# Machine-learning estimates for real and hypothetical materials (not simulated directly)

Compound & Space group & Functional & Remark & top zone-centre optical mode [cm^-1] \\
\hline
InSiN3 & Pnma & ML-r2SCAN & without LO-TO splitting & 1039 \\